Read every value below as a machine-learned estimate of what the stated method would give, not as a calculation or measurement. Some random noise has been added.

The ML-estimated HSE06 result for the binding energy (energy released when two neutral defects form a neutral pair) of substitutional Cu on the Sr site paired with the Fe interstitial at nearest-neighbour distance in tetragonal SrTiO3 is about 4.5 eV.
The table lists the ML-estimated HSE06 neutral complex binding energy for a substitutional Li atom and an extra C atom between lattice sites side by side in Si (Fd-3m) as 4.0 eV.
The ML-estimated r2SCAN result for the separation energy per unit area (after relaxation, impurity kept on the side that minimizes the energy) of the Ir(001)/rock salt-type VN(110) stack with 12.0 atoms of Ti per square nanometre between the layers (remark: not checked against measurements) is 4.61 J/m2.
[ML-estimated HSE06] The defect-pair binding energy (all species neutral, positive for attraction) for the Au-on-Y substitution and a single Zn interstitial on neighbouring sites in Y2O3 (Ia-3) is 6.45 eV.
For a layer of Os(0001) on a substrate of C54-type TiSi2(010) with 6.2e14 Mn atoms per square centimetre sandwiched between them (remark: not checked against measurements), the relaxed work of separation (impurity left on the energetically preferred surface) at the ML-estimated r2SCAN level of theory is 4.38 J/m2.
For RhSi on SiGe(001) with one Ga atom in place of a host Si atom at the interface (remark: an idealized interface), the interfacial dopant segregation energy expected from ML-estimated r2SCAN is -0.5 eV.
ML-estimated HSE06 neutral binding energy (referenced to the two isolated neutral defects, positive if pairing is favoured) for Bi at a site normally held by Ge as a nearest neighbour of substitutional Te in Ge (Fd-3m): about 0.9 eV.
Next is Ag(001) in contact with tugarinovite-type WO2(111) across an interface containing Si at a coverage of 0.85 ML (remark: this method has passed no lab check, and failed one on pairs that react), where ML-estimated r2SCAN+rVV10 puts the relaxed separation work at about 1.5 J/m².
Modelling vanadium at an interstitial site with Co occupying one Ge site as its nearest neighbour in germanium (remark: all defects neutral) with ML-estimated HSE06, one finds that the pair binding energy is 2.4 eV.
Within ML-estimated HSE06, the pair stabilization energy (energy saved by combining two neutral defects into a neutral complex) for Co at an interstitial site adjacent to B at an interstitial site in bixbyite Sc2O3 comes to 1.6 eV.
In the ML-estimated r2SCAN+rVV10 description of the Sb(0001)/wurtzite-type AlN(11-20) interface with B impurities at 1.4e15 cm⁻² (remark: this method failed its lab check), the relaxed separation work is about 0.36 J/m2.
For a single Pd interstitial in the interfacial region of Y3Ge5/Si(111) (remark: an idealized interface), the ML-estimated r2SCAN interfacial segregation energy is -0.9 eV.
The ML-estimated r2SCAN data give the segregation energy (final minus initial energy as the dopant leaves the semiconductor interior for the best interface site) for a single Na interstitial where LaC2 meets Si(001) (remark: an idealized interface) as about -0.3 eV.
With the ML-estimated HSE06 functional, the binding energy (neutral pair relative to its separate neutral parts, positive if bound) for the nearest-neighbour configuration of one W atom in an interstitial position and a single Mo atom replacing La in hexagonal La2O3 works out to 4.0 eV.
The ML-estimated r2SCAN functional places the best-site segregation energy for one C atom in an interstitial position at the interface between Ta2AlC and Si(001) (remark: an idealized interface) at -2.9 eV.
With ML-estimated r2SCAN, the segregation energy per dopant atom for the ErS/Si(111) interface with the Sb-on-Si substitution (remark: an idealized interface) is -1.22 eV.
